compound; theory; remark; Ev(first layer) - Ev(second layer) [eV]
junction between MgSe and HgxCd1−xS (x = 0.25), (110) orientation, at the in-plane lattice constant of GaAs; ML-HSE06 + SOC; this method failed a lab check; -0.42
Ge/CdS on Ge(110); ML-HSE06 + SOC; this method failed a lab check; 1.85
junction between GaAs and Al0.5625Ga0.4375As0.875Sb0.125, (001) orientation, at the in-plane lattice constant of InP; ML-HSE06 + SOC; this method failed a lab check; 0.21
CdTe/AlAs on GaAs(001); ML-HSE06 + SOC; this method failed a lab check; 1.02
junction between ZnxCd1−xTe (x = 0.1875) and Hg0.375Cd0.3125Mg0.3125Te, (001) orientation, at the in-plane lattice constant of Zn0.1875Cd0.8125Te; ML-HSE06 + SOC; this method failed a lab check; -0.01
junction between GaAs0.1875P0.75Sb0.0625 and GaAs1−xPx (x = 0.0625), (110) orientation, at the in-plane lattice constant of GaAs; ML-HSE06 + SOC; this method failed a lab check; -0.10
junction between Ge and Si1−xSnx (x = 0.0625), (001) orientation, at the in-plane lattice constant of InP; ML-HSE06 + SOC; this method failed a lab check; 0.47
AlAs0.25P0.75/In0.125Ga0.875As on GaAs(001); ML-HSE06 + SOC; this method failed a lab check; -0.87